Surrogate-model predictions for possibly hypothetical materials (not first-principles results):

Crystal, Symmetry, Method, Result
ScCo3Au9, C2/m, ML-r²SCAN, average acoustic velocity 1.64 km s⁻¹
orthorhombic Y-Nb-Ru compound Y₂NbRu₂, Immm, ML-r²SCAN, B 118 GPa
rhombohedral cobalt manganese sulfide (CoMnS₃), R3̄, ML-r²SCAN, Young modulus 132 GPa
orthorhombic Ca₂Fe₃Ni₂Pd₂O₁₂, Imma, ML-r²SCAN+U, T_CW -299 K